Estimates for ideal, clean interfaces

Q: What does ML-r2SCAN+rVV10 give for Sr3SiO(001) [Pnma] grown on Tl2PtCl6(110) [Fm-3m]?
A: The work of separation is 1.81 J/m².

Task: estimate the ML-r2SCAN+rVV10 result for Ga(100) [Cmce] grown on Hf5Ge3(10-11) [P63/mcm].
Answer: work of separation 2.6 J/m²

Task: estimate the ML-r2SCAN+rVV10 result for C2/m Zn2V2O7(110) on P63/mmc LaSeF(10-12).
Answer: work of separation 1.13 J/m²

Q: What does ML-r2SCAN+rVV10 give for P63mc GaN(11-20) on Fm-3m Na2O(110)?
A: The work of separation is 1.07 J/m².

Q: What does ML-r2SCAN+rVV10 give for PtAl(110) [P213] grown on GaPO4(10-12) [P3121] (remark: this method failed a lab check: work of separation)?
A: The work of separation is 1.72 J/m².

Q: What does ML-r2SCAN+rVV10 give for Nb5Se4(110) [I4/m] grown on ZrSi2(021) [Cmcm]?
A: The work of separation is 1.22 J/m².

Q: What does ML-r2SCAN+rVV10 give for SrCN2(01-12) [R-3m] grown on RbF(100) [Fm-3m]?
A: The work of separation is 0.47 J/m².

Q: What does ML-r2SCAN+rVV10 give for Cmcm ZrGe2(010) on Fd-3m Ca2Ta2O7(100) (remark: this method failed a lab check: work of separation)?
A: The work of separation is 0.94 J/m².

Q: What does ML-r2SCAN+rVV10 give for P-43m Cu3NbSe4(110) on Pnma SrTa2O6(100)?
A: The work of separation is 0.99 J/m².

Task: estimate the ML-r2SCAN+rVV10 result for Ta2O5(110) covered by Ca(111) (remark: this method failed a lab check: a work of adhesion's change between two substrates).
Answer: work of separation 2.11 J/m²

Q: What does ML-r2SCAN+rVV10 give for Nb3Sn(111) [Pm-3n] grown on GaP(111)B [F-43m] (remark: this method failed a lab check: work of separation)?
A: The work of separation is 3.1 J/m².

Task: estimate the ML-r2SCAN+rVV10 result for InTaO4(−111) covered by Bi(0001) (remark: this method failed a lab check: a work of adhesion's change between two substrates).
Answer: work of separation 0.43 J/m²

Q: What does ML-r2SCAN+rVV10 give for Ti2AlN(10-10) [P63/mmc] grown on PtCoO2(01-12) [R-3m]?
A: The work of separation is 2.11 J/m².

Task: estimate the ML-r2SCAN+rVV10 result for Nd(0001) [P63/mmc] grown on NbAs(101) [I41md].
Answer: work of separation 3.13 J/m²

Q: What does ML-r2SCAN+rVV10 give for TiSi2(010) [Fddd] grown on Ru(10-10) [P63/mmc]?
A: The work of separation is 5.28 J/m².

Q: What does ML-r2SCAN+rVV10 give for VN(100) [Fm-3m] grown on YMg(100) [Pm-3m]?
A: The work of separation is 2.21 J/m².

Task: estimate the ML-r2SCAN+rVV10 result for I4/mmm In(101) on Pm-3m CuAu3(110).
Answer: work of separation 2.21 J/m²

Task: estimate the ML-r2SCAN+rVV10 result for Sn(110) [I41/amd] grown on Rh(100) [Fm-3m].
Answer: work of separation 3.77 J/m²

Task: estimate the ML-r2SCAN+rVV10 result for Zr(0001) on PbWO4(001) (scheelite structure) (remark: this method failed a lab check: a work of adhesion's change between two substrates).
Answer: work of separation 2.49 J/m²

Task: estimate the ML-r2SCAN+rVV10 result for Mo5Si3(100) [I4/mcm] grown on LaBi(100) [Fm-3m].
Answer: work of separation 2.12 J/m²

Q: What does ML-r2SCAN+rVV10 give for BeAl2O4(100) [Pnma] grown on C(110) [Fd-3m]?
A: The work of separation is 1.48 J/m².

Q: What does ML-r2SCAN+rVV10 give for Fe2B(101) [I4/mcm] grown on RuAl(110) [Pm-3m]?
A: The work of separation is 4.03 J/m².

Task: estimate the ML-r2SCAN+rVV10 result for Cu(110) [Fm-3m] grown on CuTe(001) [Pmmn].
Answer: work of separation 1.17 J/m²

Q: What does ML-r2SCAN+rVV10 give for MoC(10−10) covered by Tl(0001) (remark: this method has passed no lab check, and failed one on pairs that react)?
A: The work of separation is 1.56 J/m².